Output of a DFT surrogate for materials that may not exist (not simulated directly).

We ran ML-r²SCAN on V3Zn2 (I4/mmm) and found that its ΔEf is -0.1 eV atom⁻¹.

When the CdS/GaAs0.5Sb0.5 heterojunction, (110) orientation, at the in-plane lattice constant of Ge is calculated with ML-HSE06 with spin–orbit coupling (remark: this method failed a lab check), the valence-band edge of CdS above that of GaAs0.5Sb0.5 is -1.9 eV.